Crystal; Space group; Method; Mean interband ε″ (800–2500 nm)
InSn₂TiW₂; C2/m; ML-r²SCAN; 32.2